Estimated by a model fitted to DFT

ML-estimated r²SCAN+rVV10 gives the V-terminated SrVO3(001)/Hf(0001) interface (remark: this method has passed no lab check, and failed one on pairs that react) a work of separation of 3.6 J/m².

ML-estimated r²SCAN+rVV10 predicts that a VH2(111)/YZn(100) stack has a work of separation of 2.5 J/m².

ML-estimated r²SCAN+rVV10 gives a Na(111)/LaS(100) stack a work of separation of 0.4 J/m².

ML-estimated r²SCAN+rVV10 predicts that Fm-3m Au(100) on Pnnm CaCl2(010) (remark: this method failed a lab check: work of separation) has a work of separation of 0.5 J/m².

ML-estimated r²SCAN+rVV10 gives the PbWO4(101)/Ga(010) interface (remark: this method failed a lab check: a work of adhesion's change between two substrates) a work of separation of 0.5 J/m².

ML-estimated r²SCAN+rVV10 gives a ScB2(10-11)/BaBiO3(010) stack (remark: this method failed a lab check: work of separation) a work of separation of 3.6 J/m².

ML-estimated r²SCAN+rVV10 predicts that a Mg(0001)/Sc3InN(110) stack has a work of separation of 1.3 J/m².

ML-estimated r²SCAN+rVV10 predicts that a Nb3Te(111)/TlInS2(0001) stack (remark: this method failed a lab check: work of separation) has a work of separation of 1.5 J/m².

ML-estimated r²SCAN+rVV10 gives a SnO(001)/CdZnTe2(001) [zincblende (100)] stack a work of separation of 0.3 J/m².

ML-estimated r²SCAN+rVV10 gives the SnO2-terminated BaSnO3(001)/Rh(001) interface (remark: this method failed a lab check: a work of adhesion's change between two substrates) a work of separation of 2.3 J/m².

ML-estimated r²SCAN+rVV10 predicts that Fm-3m Au(110) on P-3m1 Li2CeP2(10-11) (remark: this method failed a lab check: work of separation) has a work of separation of 1.7 J/m².

ML-estimated r²SCAN+rVV10 gives P63/mmc Mo2GaC(0001) on Im-3m Fe(110) a work of separation of 5.5 J/m².

ML-estimated r²SCAN+rVV10 gives an Al(111)/TiNiSn(100) stack (remark: this method failed a lab check: work of separation) a work of separation of 2.6 J/m².

ML-estimated r²SCAN+rVV10 gives P63/mmc MnAs(10-10) on Pnma Ni2Si(101) a work of separation of 2.4 J/m².

ML-estimated r²SCAN+rVV10 gives the MoO3(100)/Ba(110) interface (remark: this method failed a lab check: a work of adhesion's change between two substrates) a work of separation of 3.8 J/m².

ML-estimated r²SCAN+rVV10 predicts that I4/mmm In(101) on P63/m Si3N4(11-20) (remark: this method failed a lab check: work of separation) has a work of separation of 2 J/m².